Surrogate-model predictions

1. GaN (gallium mononitride), In-on-Ga substitution next to an Y-on-Ga substitution: ML-predicted HSE binding energy (positive if they attract) (In_Ga(0) + Y_Ga(0) → In_Ga–Y_Ga(0)) -0.05 eV
2. α-quartz SiO2 (P3221), interstitial Cu next to interstitial N: ML-estimated HSE binding energy (positive if they attract) (Fermi level at mid-gap) 2.05 eV
3. alpha-aluminum(III) oxide, Be-on-Al substitution next to Na in an interstitial position: ML-predicted HSE binding energy (positive if they attract) (Fermi level at the conduction band's bottom) 0.24 eV
4. Si (elemental silicon), substitutional Al next to Na in an interstitial position: surrogate HSE binding energy (positive if they attract) (between neutral defects) 1.71 eV
5. GaP (gallium monophosphide), As-on-Ga substitution next to a Si-on-Ga substitution: ML-HSE binding energy (positive if they attract) (As_Ga(+2) + Si_Ga(+1) → As_Ga–Si_Ga(+3)) -0.68 eV
6. m-hafnium(IV) oxide, Na-on-Hf substitution next to vanadium in an interstitial position: estimated HSE binding energy (positive if they attract) (Na_Hf(-3) + vanadium_i(+1) → Na_Hf–vanadium_i(-2)) 1.52 eV
7. molybdenite (moly disulfide) (P63/mmc, hexagonal), Ga-on-Mo substitution next to a Na-on-Mo substitution: estimated HSE binding energy (positive if they attract) (Ga_Mo(-2) + Na_Mo(-1) → Ga_Mo–Na_Mo(-3)) 0.35 eV
8. cubic yttrium sesquioxide (Ia-3, cubic), Ga-on-Y substitution next to a Ni-on-Y substitution: ML-estimated HSE binding energy (positive if they attract) (Fermi level at mid-gap) 0.35 eV